Approximate values from a learned model for real and hypothetical materials (not calculations).

[ML-r2SCAN+rVV10] orthorhombic KPtAg [Imma]: estimated band gap E_g = 0.00 eV